Predictions of a model fitted to DFT for known or invented materials (not calculations):

When intermetallic Ba₆MgNi₅ in Cmmm, No. 65 is calculated with ML-r²SCAN, the theoretical density is 5.07 g/cc.

When intermetallic RhPd₁₂Au₃ in P4/mmm, No. 123 is calculated with ML-r²SCAN, the theoretical density is 13.4 g/cc.

When Sc2PtMg2 in P4/mbm is calculated with ML-r²SCAN, the theoretical density is 5.25 g/cc.

We ran ML-vdW-DF-cx on intermetallic Sc₁₂Zn₄Ga₂₁Au in I4mm, No. 107 and found that its theoretical density is 6.32 g/cc.

We ran ML-PBEsol on GaTaGeSi₃ in P4mm, No. 99 and found that its theoretical density is 7.30 g/cc.

We ran ML-r²SCAN on the cesium strontium bromide Cs₂SrBr₄ in Cmce, No. 64 and found that its theoretical density is 3.63 g/cc.

We ran ML-r²SCAN on intermetallic Mg₂RhIn₃ in P6₃/mmc, No. 194 and found that its theoretical density is 6.65 g/cc.

When the barium vanadium oxide Ba₂VO₄ in I4/mmm, No. 139 is calculated with ML-r²SCAN, the theoretical density is 6.12 g/cc.

When the lithium aluminum tin selenide LiAlSnSe₄ in Cc, No. 9 is calculated with ML-r²SCAN+rVV10, the theoretical density is 4.24 g/cc.

When intermetallic Mg₄Zn₂Rh in R3̄m, No. 166 is calculated with ML-r²SCAN, the theoretical density is 4.44 g/cc.

We ran ML-r²SCAN+rVV10 on Y₆Sr₆PoTeO₁₆ in Fm3̄m, No. 225 and found that its theoretical density is 5.48 g/cc.

When intermetallic Sc₂Hf₅Bi₈ in P2/m, No. 10 is calculated with ML-r²SCAN, the theoretical density is 11.1 g/cc.

We ran ML-r²SCAN on the barium uranium tantalum sulfide BaU₂Ta₆S₆ in Pmmm, No. 47 and found that its theoretical density is 10.2 g/cc.

We ran ML-r²SCAN+rVV10 on the calcium lanthanum actinium phosphide CaLaAc₂P₄ in P2/m, No. 10 and found that its theoretical density is 5.50 g/cc.

When intermetallic Tm₂Sn₃Pd₁₂Pt in P4̄m2, No. 115 is calculated with ML-r²SCAN, the theoretical density is 11.9 g/cc.

We ran ML-r²SCAN+U on Cu3TiSn2O9 in P21 and found that its theoretical density is 6.31 g/cc.

When SiPd2Cu in I4/mmm is calculated with ML-r²SCAN, the theoretical density is 9.4 g/cc.

We ran ML-r²SCAN on Sc2Ir3Al9 in C2/c and found that its theoretical density is 6.78 g/cc.

We ran ML-r²SCAN on OsMnMg₉Sr₉O₂₁ in Pmc2₁, No. 26 and found that its theoretical density is 5.05 g/cc.

We ran ML-r²SCAN+U on the cobalt gallium oxide CoGaO₃ in R3̄, No. 148 and found that its theoretical density is 6.41 g/cc.

We ran ML-r²SCAN+U+rVV10 on the magnesium chromium oxide Mg₆CrO₈ in Immm, No. 71 and found that its theoretical density is 3.69 g/cc.

We ran ML-r²SCAN on intermetallic MgTa₂Ir₃ in P4/mmm, No. 123 and found that its theoretical density is 17.0 g/cc.

When RhGe₆Ag in P4/mmm, No. 123 is calculated with ML-r²SCAN, the theoretical density is 7.13 g/cc.

When BiMn₄Te₄S₈ in C2/m, No. 12 is calculated with ML-r²SCAN, the theoretical density is 4.93 g/cc.